A fitted model's guesses for known or invented materials

ML-r²SCAN gives MgPt4 (I4/m, no. 87) an interband ε2 (1 eV) of 55.